Estimates, from a fitted model

Columns: ML-estimated fundamental band gap [eV]; ML-estimated thermal conductivity κ [W/(m K)]; ML-estimated characteristic Debye temperature [kelvin]; ML-estimated melting point [kelvins]
CsTmSnS4, 2.62 0.9 190 1300
Ga1.9Y0.1O3, 5.08 6.1 560 1900
SmCd3N3, 1.03 4.8 320 1400
Ca2Zn0.03Mn2.97O8, 1.75 4.4 550 1900
CsBaAsO4, 5.32 1.4 260 1500
GeO, 1.97 6.4 380 1000
KGd0.94Sm0.06S2, 3.70 2.5 280 1800
CuI2 (copper diiodide), 1.48 1.5 130 650